Output of a DFT surrogate for real and hypothetical materials (not calculations):

## rhombohedral RbTbSe2 (10-14) on rhombohedral RbHoSe2 (10-14)
ML-r2SCAN+rVV10 with HSE06 band edges results
remark: 4f levels left out
valence band step from RbHoSe2 to RbTbSe2: -0.03 eV